Estimates from a network trained on simulations for real and hypothetical materials (not simulated directly)

In0.5625Ga0.4375As/In0.375Al0.5625Ga0.0625As on GaSb(001) | ML-HSE06 + SOC (remark: this method failed a lab check) | conduction band offset Ec(second layer) − Ec(first layer) 0.62 eV
In₀.₀₆₂₅Al₀.₁₈₇₅Ga₀.₇₅Sb/InAlAs (In fraction 0.125) heterojunction grown on InAs(001) | ML-HSE06 + SOC (remark: this method failed a lab check) | conduction band offset Ec(second layer) − Ec(first layer) -0.22 eV
InAsP (P fraction 0.4375)/InGaP (In fraction 0.8125) heterojunction grown on AlP₀.₃₇₅Sb₀.₆₂₅(001) | ML-HSE06 + SOC (remark: this method failed a lab check) | conduction band offset Ec(second layer) − Ec(first layer) 0.30 eV
Ge/AlAsSb (Sb fraction 0.6875) heterojunction grown on InP(001) | ML-HSE06 + SOC (remark: this method failed a lab check) | conduction band offset Ec(second layer) − Ec(first layer) 0.56 eV
In₀.₃₁₂₅Ga₀.₆₈₇₅As₀.₁₂₅Sb₀.₈₇₅/InAs heterojunction grown on In₀.₅Al₀.₅Sb(001) | ML-HSE06 + SOC (remark: this method failed a lab check) | conduction band offset Ec(second layer) − Ec(first layer) -0.51 eV
Al0.625Ga0.375Sb/In0.5625Al0.4375As0.5625Sb0.4375 on InAs(001) | ML-HSE06 + SOC (remark: this method failed a lab check) | conduction band offset Ec(second layer) − Ec(first layer) -0.61 eV
In₀.₆₂₅Ga₀.₃₇₅As₀.₈₇₅P₀.₁₂₅/GaAsP (P fraction 0.25) heterojunction grown on InP(001) | ML-HSE06 + SOC (remark: this method failed a lab check) | conduction band offset Ec(second layer) − Ec(first layer) 0.35 eV
InGaP (In fraction 0.875)/GaSb heterojunction grown on GaAs₀.₅Sb₀.₅(001) | ML-HSE06 + SOC (remark: this method failed a lab check) | conduction band offset Ec(second layer) − Ec(first layer) 0.52 eV
ZnSSe (Se fraction 0.875)/In₀.₃₇₅Al₀.₂₅Ga₀.₃₇₅P heterojunction grown on GaAs(001) | ML-HSE06 + SOC (remark: this method failed a lab check) | conduction band offset Ec(second layer) − Ec(first layer) 0.16 eV
In₀.₂₅Ga₀.₇₅As₀.₇₅Sb₀.₂₅/In₀.₅₆₂₅Al₀.₂₅Ga₀.₁₈₇₅As₀.₈₁₂₅P₀.₁₈₇₅ heterojunction grown on InP(001) | ML-HSE06 + SOC (remark: this method failed a lab check) | conduction band offset Ec(second layer) − Ec(first layer) 0.14 eV
InP/Al₀.₆₂₅Ga₀.₃₇₅P₀.₃₁₂₅Sb₀.₆₈₇₅ heterojunction grown on GaSb(001) | ML-HSE06 + SOC (remark: this method failed a lab check) | conduction band offset Ec(second layer) − Ec(first layer) 0.58 eV
InGaP (In fraction 0.8125)/In₀.₆₈₇₅Al₀.₂₅Ga₀.₀₆₂₅As₀.₆₈₇₅Sb₀.₃₁₂₅ heterojunction grown on InP(001) | ML-HSE06 + SOC (remark: this method failed a lab check) | conduction band offset Ec(second layer) − Ec(first layer) -0.04 eV